Estimates for ideal, clean interfaces

| Formula | Method | Remark | Work of separation [J/m²] |
|---|---|---|---|
| Cmcm YGe(001) on Fm-3m HgPo(100) | estimated r2SCAN+rVV10 | - | 1.46 |
| hexagonal Nb₂AlC(0001)/tetragonal Ca₃BN₃(110) stack | estimated r2SCAN+rVV10 | this method failed a lab check: work of separation | 2.23 |
| hexagonal Ti₂AlC(0001)/monoclinic Pt₃Si(10-1) stack | estimated r2SCAN+rVV10 | - | 5.06 |
| cubic LaRh₂(100)/rhombohedral MoB₂(10-14) stack | estimated r2SCAN+rVV10 | - | 3.2 |
| P4/mmm FePd(001) on Cmc21 Bi2SiO5(110) | estimated r2SCAN+rVV10 | this method failed a lab check: work of separation | 2.26 |
| cubic NbN(100)/orthorhombic KO(010) stack | estimated r2SCAN+rVV10 | this method failed a lab check: work of separation | 0.43 |
| P-3m1 CaZn2P2(0001) on P43212 Cu2S(102) | estimated r2SCAN+rVV10 | - | 1.03 |
| cubic FeRh(100)/tetragonal Sr₂TiO₄(001) stack | estimated r2SCAN+rVV10 | this method failed a lab check: work of separation | 1.69 |
| I4/mcm Zr2Ni(110) on Pmc21 AlGaN2(010) [wurtzite (10-10)] | estimated r2SCAN+rVV10 | this method failed a lab check: work of separation | 3.17 |
| hexagonal NbN(10-11)/monoclinic Ni₃Sn₄(20-1) stack | estimated r2SCAN+rVV10 | - | 2.92 |
| cubic TaN(100)/tetragonal CdSiAs₂(101) stack | estimated r2SCAN+rVV10 | this method failed a lab check: work of separation | 0.62 |
| cubic MgO(100)/cubic CaSe(100) stack | estimated r2SCAN+rVV10 | - | 0.4 |
| I-43d Cu15Si4(100) on P213 CoSi(100) | estimated r2SCAN+rVV10 | - | 2.92 |
| Pnma PtGe(101) on P63/mmc Be(10-11) | estimated r2SCAN+rVV10 | - | 2.98 |
| orthorhombic ZnAs(100)/orthorhombic CdP₂(100) stack | estimated r2SCAN+rVV10 | - | 0.82 |
| rhombohedral NiS(11-20)/cubic Lu₂Ti₂O₇(110) stack | estimated r2SCAN+rVV10 | this method failed a lab check: work of separation | 0.6 |
| monoclinic TaSb₂(20-1)/cubic NdSb(100) stack | estimated r2SCAN+rVV10 | - | 1.02 |
| trigonal CaI₂(0001)/monoclinic GdTaO₄(010) stack | estimated r2SCAN+rVV10 | - | 0.22 |
| hexagonal ThNi₂(10-10)/hexagonal MnSb(10-10) stack | estimated r2SCAN+rVV10 | - | 3 |
| cubic NiAl(110)/tetragonal BaNb₄O₆(001) stack | estimated r2SCAN+rVV10 | - | 1.56 |
| Sr(111)–Ga-terminated 211 MAX-type Ti₂GaC(0001) interface | estimated r2SCAN+rVV10 | this method has passed no lab check, and failed one on pairs that react | 1.82 |
| tetragonal CuAl₂(110)/hexagonal Zr₂N₂S(0001) stack | estimated r2SCAN+rVV10 | this method failed a lab check: work of separation | 1.41 |
| hexagonal WC(11-20)/cubic Na(110) stack | estimated r2SCAN+rVV10 | - | 1.56 |
| hexagonal PtSn(10-10)/tetragonal CuAlSe₂(110) stack | estimated r2SCAN+rVV10 | this method failed a lab check: work of separation | 1.19 |